Machine-learning estimates, not calculations

formula & symmetry & system & theory & result \\
\hline
wurtzite GaN & - & Hf-on-Ga substitution and substitutional In on the Ga site on neighbouring sites & ML-HSE06 & Fermi-level-dependent binding energy at the conduction band's bottom 0.02 eV \\
A-La2O3 & - & B on La's site next to Ti on La's site & estimated HSE06 & binding energy in the neutral charge state 0.4 eV \\
silicon & - & nearest-neighbour pair of one B atom in place of a host Si atom and Co occupying one Si site & ML-HSE06 & binding energy at E_F = mid-gap 0.2 eV \\
zinc-blende GaP & F-43m & Si on Ga's site next to Zr on Ga's site & surrogate HSE06 & complex binding energy with E_F at mid-gap -0.28 eV \\
baddeleyite-type HfO2 & - & H_i interstitial beside interstitial Cu & ML-estimated HSE06 & binding energy (positive if they attract) (Cu_i(+2) + H_i(+1) → Cu_i–H_i(+3)) -0.32 eV \\
4H-SiC & P63mc & Al_Si-Pt_Si pair & ML-predicted HSE06 & binding energy at E_F = mid-gap -0.06 eV \\
quartz-type GeO2 & - & Al at a site normally held by Ge immediately neighbouring Lu on the Ge sublattice & surrogate HSE06 & binding energy for E_F pinned at mid-gap -0.38 eV \\
bixbyite In2O3 & Ia-3 & interstitial Cr adjacent to the Ge-on-In substitution & surrogate HSE06 & fixed-charge binding energy for Ge_In(+1) + Cr_i(+3) → Ge_In–Cr_i(+4) -0.71 eV \\